{"compound": "monoclinic MgCrS2", "space_group": "C2/c, monoclinic", "method": "ML-r²SCAN", "me* [m_0]": 0.92}
{"compound": "monoclinic La3NO3", "space_group": "P21/m, monoclinic", "method": "ML-r²SCAN", "me* [m_0]": 0.72}
{"compound": "GaAlBN3", "space_group": "R3m", "method": "ML-r²SCAN", "me* [m_0]": 0.36}
{"compound": "monoclinic As4O3S6", "space_group": "P21/m, monoclinic", "method": "ML-r²SCAN+rVV10", "me* [m_0]": 1.31}
{"compound": "Si26H18V8O6", "space_group": "P-1", "method": "ML-r²SCAN+rVV10", "me* [m_0]": 1.98}
{"compound": "monoclinic Rb2Ti2Se5", "space_group": "C2/c, monoclinic", "method": "ML-r²SCAN+rVV10", "me* [m_0]": 2.05}
{"compound": "orthorhombic Nd2OTe2", "space_group": "Pbca, orthorhombic", "method": "ML-r²SCAN+rVV10", "me* [m_0]": 0.86}
{"compound": "Na3LiCl4", "space_group": "Cmmm", "method": "ML-r²SCAN", "me* [m_0]": 0.42}
{"compound": "rhombohedral Co2P2S7O", "space_group": "R-3m, rhombohedral", "method": "ML-r²SCAN+U", "me* [m_0]": 1.74}
{"compound": "triclinic C12H8Cl2N2O4S", "space_group": "P-1, triclinic", "method": "ML-r²SCAN+rVV10", "me* [m_0]": 8.6}
{"compound": "Cs6Ba10Np3Ge2O26", "space_group": "C2", "method": "ML-r²SCAN", "me* [m_0]": 24.6}
{"compound": "monoclinic Ba4NbTl2VS12", "space_group": "C2/m, monoclinic", "method": "ML-r²SCAN", "me* [m_0]": 1.46}
{"compound": "orthorhombic Sr4PNTe", "space_group": "Cmcm, orthorhombic", "method": "ML-r²SCAN+rVV10", "me* [m_0]": 0.35}
{"compound": "tetragonal KDy2Cu3N2O10", "space_group": "P42/m, tetragonal", "method": "ML-r²SCAN+U", "me* [m_0]": 3.2}
{"compound": "monoclinic Te2H6O", "space_group": "Pc, monoclinic", "method": "ML-r²SCAN+rVV10", "me* [m_0]": 0.65}
{"compound": "monoclinic KAgTlF5", "space_group": "C2/c, monoclinic", "method": "ML-r²SCAN", "me* [m_0]": 0.69}
{"compound": "Ni2Cl3Br", "space_group": "C2/m", "method": "ML-r²SCAN+U+rVV10", "me* [m_0]": 5.8}
{"compound": "orthorhombic YNbRh2Bi2", "space_group": "Pmn21, orthorhombic", "method": "ML-r²SCAN", "me* [m_0]": 0.85}
{"compound": "orthorhombic K3TaO2S2", "space_group": "Pnnm, orthorhombic", "method": "ML-r²SCAN", "me* [m_0]": 0.97}
{"compound": "SrCa3Mn8O16", "space_group": "P21/m", "method": "ML-r²SCAN+U", "me* [m_0]": 3.8}
{"compound": "tetragonal CsAtF", "space_group": "I4/mmm, tetragonal", "method": "ML-r²SCAN+rVV10", "me* [m_0]": 0.86}
{"compound": "Ca3Cd(O2)4", "space_group": "R-3", "method": "ML-r²SCAN", "me* [m_0]": 1.71}
{"compound": "monoclinic Na2Cr2O7·2H2O", "space_group": "C2/c, monoclinic", "method": "ML-r²SCAN", "me* [m_0]": 11.9}
{"compound": "monoclinic HfCeSe4", "space_group": "C2/m, monoclinic", "method": "ML-r²SCAN+rVV10", "me* [m_0]": 18.4}